Machine-learning estimates, not calculations

m-ZrO2, one Si atom in place of a host O atom adjacent to an extra O atom between lattice sites
functional: surrogate HSE06
binding energy (positive if they attract) (Si_O(+4) + O_i(0) → Si_O–O_i(+4)): 4.29 eV

wurtzite AlN, nearest-neighbour pair of In substituting for Al and substitutional Hf on the Al site
functional: estimated HSE06
remark: shallow levels aren't counted
+1/0 thermodynamic level below the CBM: 0.82 eV

hafnon, HfSiO4, nearest-neighbour configuration of Be at a site normally held by Hf and the N_O substitutional defect
functional: ML-HSE06
fixed-charge binding energy (q = -3): -0.85 eV

ferroelectric orthorhombic HfO2, carbon replacing a hafnium atom next to fluorine substituting for oxygen
functional: ML-predicted HSE06
remark: shallow levels aren't counted
ε(-3/-5) above the valence band maximum: 5.27 eV

sapphire (Al2O3), first-neighbour pair formed by a single P atom replacing Al and N at a site normally held by O
functional: ML-predicted HSE06
energy lowering upon pairing, N_O(-1) + P_Al(-2) → N_O–P_Al(-3): -0.05 eV

rutile TiO2, first-neighbour pair formed by an extra N atom between lattice sites and Be occupying one Ti site
functional: surrogate HSE06
binding energy associated with Be_Ti(-2) + N_i(0) → Be_Ti–N_i(-2): 0.51 eV

ZnTe in F-43m, Zr migration by the interstitial mechanism, zinc-blende, charge +4
functional: estimated r2SCAN
activation energy for migration: 1.71 eV

hexagonal La2O3, Li occupying one La site as a nearest neighbour of the K_La substitutional defect
functional: ML-estimated HSE06
Fermi-level-dependent binding energy at the conduction band's bottom: -0.2 eV

α-quartz SiO2, Al_Si-Cd_Si pair
functional: estimated HSE06
remark: shallow levels aren't counted
transition level above valence band (0/-1): 1.71 eV

zinc-blende CdTe, Be on Cd's site next to interstitial Cu
functional: estimated HSE06
binding energy for all-neutral constituents: 0.1 eV

Hf0.5Zr0.5O2 in hafnia's polar orthorhombic form, with Hf and Zr in alternate (001) planes, Be_Zr-W_Hf pair
functional: ML-predicted HSE06
binding energy (positive if they attract) (Be_Zr(-1) + W_Hf(+2) → Be_Zr–W_Hf(+1)): 0.84 eV

4H-SiC, one K atom in an interstitial position and Sn occupying one C site on neighbouring sites
functional: surrogate HSE06
binding energy, neutral complex from neutral partners: 0.3 eV